CrGe2(21-30) (P-3m1) by ML-r²SCAN -> WF 4.4 eV